Estimates from a network trained on simulations for known or invented materials

ML-r2SCAN shifted to the HSE06 gap run on CaLuO(LaO3) (Pnma) finished: birefringence at long wavelengths = 0.031
ML-r2SCAN+rVV10 shifted to the HSE06 gap run on NaKBa2F6 (R3) finished: birefringence at long wavelengths = 0.0061
ML-r2SCAN+rVV10 shifted to the HSE06 gap run on RaGe4S5 (Immm) finished: birefringence at long wavelengths = 0.63
ML-r2SCAN shifted to the HSE06 gap run on Li2VCu7Sb2Se4S8 (I-42m) finished: birefringence at long wavelengths = 0.097
ML-r2SCAN+rVV10 shifted to the HSE06 gap run on Si4Te9 (Pca2_1) finished: birefringence at long wavelengths = 0.31
ML-r2SCAN+rVV10 shifted to the HSE06 gap run on Si12H13CdNO6S2 (P2_1) finished: birefringence at long wavelengths = 0.081
ML-r2SCAN shifted to the HSE06 gap run on MnScGaS3 (Cmcm) finished: birefringence at long wavelengths = 0.136
ML-r2SCAN shifted to the HSE06 gap+SOC run on Ti2Ni2YBi (I-42d) finished: birefringence at long wavelengths = 0.049
ML-r2SCAN+rVV10 shifted to the HSE06 gap run on C20H19NO4Fe (P1) finished: birefringence at long wavelengths = 0.096
ML-r2SCAN+rVV10 shifted to the HSE06 gap run on ordered Al1.2Ga0.8Br3 (C2/m) finished: birefringence at long wavelengths = 0.065
ML-r2SCAN+rVV10 shifted to the HSE06 gap run on C17H16O4Mo2 (C2/c) finished: birefringence at long wavelengths = 0.115
ML-r2SCAN shifted to the HSE06 gap run on FrCo5S8 (C2/m) finished: birefringence at long wavelengths = 0.33
ML-r2SCAN+rVV10 shifted to the HSE06 gap run on Cs2Rb3InBr6 (C2/m) finished: birefringence at long wavelengths = 0.0047
ML-r2SCAN+rVV10 shifted to the HSE06 gap run on Cs2Rb3InF6 (C2/m) finished: birefringence at long wavelengths = 0.0073
ML-r2SCAN+rVV10 shifted to the HSE06 gap run on C12H11BrO2S (P-1) finished: birefringence at long wavelengths = 0.31
ML-r2SCAN shifted to the HSE06 gap run on BaRa2TiF10 (R3) finished: birefringence at long wavelengths = 0.0151
ML-r2SCAN shifted to the HSE06 gap run on Ag2Zn3O4 (Pmmm) finished: birefringence at long wavelengths = 0.079
ML-r2SCAN+U shifted to the HSE06 gap run on CuVO2 (P6_3/mmc) finished: birefringence at long wavelengths = 0.40
ML-r2SCAN+U shifted to the HSE06 gap run on BaMnF6 (C2/m) finished: birefringence at long wavelengths = 0.031
ML-r2SCAN+U shifted to the HSE06 gap run on LaTaZnFeP6 (Pc) finished: birefringence at long wavelengths = 0.29
ML-r2SCAN shifted to the HSE06 gap run on RbTm2Cu3Se5 (Cmcm) finished: birefringence at long wavelengths = 0.125
ML-r2SCAN+rVV10 shifted to the HSE06 gap run on Rb(SO4)F3 (P212121) finished: birefringence at long wavelengths = 0.036
ML-r2SCAN shifted to the HSE06 gap run on CsKTeF6 (P3) finished: birefringence at long wavelengths = 0.051
ML-r2SCAN+U+rVV10 shifted to the HSE06 gap run on KTlMnCl6 (Pmm2) finished: birefringence at long wavelengths = 0.101